## titanium disulfide in P-3m1, no. 164, Cr_{Ti} defect, at the allowed chemical potentials that minimize its formation energy
ML-r2SCAN+rVV10 with HSE06 band edges results
remark: further charges may be stable
midgap formation energy: 0.14 eV

## PF3·2HF in P1, no. 1, F_{i} defect, at the allowed chemical potentials that minimize its formation energy
ML-r2SCAN+rVV10 with HSE06 band edges results
remark: further charges may be stable
midgap formation energy: 0.30 eV